Machine-learning estimates, not calculations

Task: estimate the ML-predicted HSE06 result for the (La_{Ga} + N_{O}) complex in β-Ga₂O₃ (space group C2/m) (remark: shallow levels aren't counted).
Answer: transition level ε(4+/3+) measured from the VBM 0.83 eV

Task: estimate the estimated HSE06 result for the (Y_{Sn} + Zr_{Sn}) complex in rutile SnO₂ (space group P4₂/mnm) (remark: shallow levels aren't counted).
Answer: transition level ε(+/0) measured from the VBM 0.42 eV

Q: What does ML-HSE06 give for the (Si_{Zr} + Ti_{Zr}) complex in zircon-type ZrSiO₄?
A: The binding energy of the complex (Fermi level in the middle of the gap, > 0 is attractive) is 0.13 eV.

Q: What does estimated r2SCAN give for selenium-vacancy-assisted migration of selenium-site bromine in ZnSe (+1 charge state)?
A: The migration barrier is 2.24 eV.

Task: estimate the ML-predicted HSE06 result for the (Be_{C} + Clᵢ) complex in diamond (C).
Answer: binding energy of the complex ((Be_{C}-Clᵢ)[+] formed from Be_{C}[0] + Clᵢ[+], > 0 is attractive) 4.41 eV

Q: What does ML-HSE06 give for the (Cd_{Al} + Mn_{Al}) complex in AlN?
A: The binding energy of the complex (neutral defects, > 0 is attractive) is 1.18 eV.

Q: What does ML-HSE06 give for the (C_{Ca} + N_{F}) complex in fluorite CaF₂?
A: The binding energy of the complex ((C_{Ca}-N_{F})[3+] formed from C_{Ca}[2+] + N_{F}[+], > 0 is attractive) is 1.44 eV.

Task: estimate the ML-HSE06 result for the (N_{O} + Re_{La}) complex in A-type La₂O₃.
Answer: binding energy of the complex (Fermi level in the middle of the gap, > 0 is attractive) 1.32 eV